Estimated by a model fitted to DFT

- scandium trialuminide (111) [Pm3̄m] on PaIr₃(111) [Pm3̄m]: surrogate r²SCAN+rVV10 work of separation (WoS) 4.27 J m-2
- Pnma PtGe(001) on I-42m Cu2HgSiTe4(103): surrogate r²SCAN+rVV10 (remark: this method failed a lab check: work of separation) work of separation (WoS) 1.13 J m-2
- platinum(111) [Fm3̄m] on Sb₂Te₂Se(0001) [R3̄m]: surrogate r²SCAN+rVV10 (remark: this method failed a lab check: work of separation) work of separation (WoS) 1.35 J m-2
- boron nitride (100) [F4̄3m] on GeAsSe(001) [Pnna]: surrogate r²SCAN+rVV10 work of separation (WoS) 0.55 J m-2
- nickel arsenide (101̄1) [P6₃/mmc] on pentavanadium trisilicide (110) [I4/mcm]: surrogate r²SCAN+rVV10 work of separation (WoS) 3.72 J m-2
- barium orthovanadate (011̄2) [R3̄m] on rhodium trifluoride (101̄4) [R3̄c]: surrogate r²SCAN+rVV10 work of separation (WoS) 1.45 J m-2
- Ca₃Ti₂O₇(100) [Cmc2₁] on InGaP₂(100) [P4̄m2] [zincblende (110)]: surrogate r²SCAN+rVV10 work of separation (WoS) 0.82 J m-2
- Pm-3m LaPb3(111) on Fm-3m HfO2(111): surrogate r²SCAN+rVV10 (remark: this method failed a lab check: work of separation) work of separation (WoS) 0.8 J m-2
- Cmcm TiSi2(010) on Pmc21 ScAlN2(010) [wurtzite (10-10)]: surrogate r²SCAN+rVV10 (remark: this method failed a lab check: work of separation) work of separation (WoS) 2.37 J m-2
- F-43m CdSe(110) on P-4m2 CdZnTe2(100) [zincblende (110)]: surrogate r²SCAN+rVV10 work of separation (WoS) 0.87 J m-2
- palladium(001) bonded to V-terminated vanadium aluminum carbide (0001): surrogate r²SCAN+rVV10 (remark: this method has passed no lab check, and failed one on pairs that react) interfacial cleavage energy 5.22 J m-2
- silver subfluoride (101̄0) [P3̄m1] on platinum digermanide (110) [Pnnm]: surrogate r²SCAN+rVV10 work of separation (WoS) 1.63 J m-2
- palladium(001) bonded to platinum silicide (210): surrogate r²SCAN+rVV10 (remark: this method has passed no lab check, and failed one on pairs that react) interfacial cleavage energy 3.49 J m-2
- Au(001) on VSi2(11−21) (C40 structure): surrogate r²SCAN+rVV10 (remark: this method has passed no lab check, and failed one on pairs that react) interfacial cleavage energy 2.72 J m-2
- thallium fluoride (100) [Pbcm] on lutetium nitride (100) [Fm3̄m]: surrogate r²SCAN+rVV10 work of separation (WoS) 0.61 J m-2
- platinum silicide (100) [Pnma] on magnesium silicon arsenide (001) [I4̄2d]: surrogate r²SCAN+rVV10 (remark: this method failed a lab check: work of separation) work of separation (WoS) 2.12 J m-2
- Pm-3m HfIr3(100) on Fm-3m Cu(111): surrogate r²SCAN+rVV10 work of separation (WoS) 4.19 J m-2
- R-3m KLaS2(10-14) on Pm-3m BaZrO3(100): surrogate r²SCAN+rVV10 work of separation (WoS) 1.67 J m-2
- LaPd₃(110) [Pm3̄m] on gallium fluoride (101̄4) [R3̄c]: surrogate r²SCAN+rVV10 (remark: this method failed a lab check: work of separation) work of separation (WoS) 1.93 J m-2
- cobalt disilicide (111) [Fm3̄m] on yttrium antimonide (100) [Fm3̄m]: surrogate r²SCAN+rVV10 work of separation (WoS) 1.43 J m-2
- palladium silicide (101̄0) [P6̄2m] on CsS(011) [Immm]: surrogate r²SCAN+rVV10 (remark: this method failed a lab check: work of separation) work of separation (WoS) 0.57 J m-2
- barium hexafluorostannate (112̄0) [R3̄] on SrMg₂Sb₂(0001) [P3̄m1]: surrogate r²SCAN+rVV10 work of separation (WoS) 0.61 J m-2
- P4/nmm PrOCl(001) on P-4m2 HgCdTe2(001) [zincblende (100)]: surrogate r²SCAN+rVV10 work of separation (WoS) 0.2 J m-2
- cadmium(0001) [P6₃/mmc] on chromium monoboride (021) [Cmcm]: surrogate r²SCAN+rVV10 work of separation (WoS) 2.56 J m-2
- ruthenium aluminide (100) [Pm3̄m] on hafnium nitride (100) [Fm3̄m]: surrogate r²SCAN+rVV10 work of separation (WoS) 4.07 J m-2
- F-43m AlAs(111)A on F-43m BeTe(111)B: surrogate r²SCAN+rVV10 work of separation (WoS) 2.06 J m-2
- NbIr(110) [P4/mmm] on manganese arsenide (101̄0) [P6₃/mmc]: surrogate r²SCAN+rVV10 work of separation (WoS) 3.05 J m-2
- Ti₆Ge₅(110) [Ibam] on iron(110) [Im3̄m]: surrogate r²SCAN+rVV10 work of separation (WoS) 4.31 J m-2
- P-3m1 CaMg2N2(0001) on Fm-3m Xe(111): surrogate r²SCAN+rVV10 work of separation (WoS) 0.19 J m-2
- I4/mcm Cr5B3(112) on Pmn21 Ag3PS4(010): surrogate r²SCAN+rVV10 (remark: this method failed a lab check: work of separation) work of separation (WoS) 3.03 J m-2
- dihafnium sulfide (0001) [P6₃/mmc] on CoPt(101) [P4/mmm]: surrogate r²SCAN+rVV10 work of separation (WoS) 4.62 J m-2
- lanthanum aluminate (110) [Pm3̄m] on potassium fluoride (100) [Fm3̄m]: surrogate r²SCAN+rVV10 work of separation (WoS) 0.51 J m-2